# Values estimated by a neural network for materials that may not exist (not simulated directly)

Compound; Method; Result
OsP2(010)/trigonal SiO2(10-10); ML-r2SCAN+rVV10 with HSE06 band edges; valence band offset of OsP2 with respect to SiO2 3.1 eV
CuZn(110)/corundum-type Al2O3(11−20) interface; ML-r2SCAN+rVV10 with HSE06 band edges; ΦBn 3.2 eV
Al4CO4(010)/AlNbO4(110); ML-r2SCAN+rVV10 with HSE06 band edges; valence band offset of Al4CO4 with respect to AlNbO4 0.6 eV
a-Si0.52La0.48O1.44N0.21; an ML model of a learned potential; density 4.6 g/cm³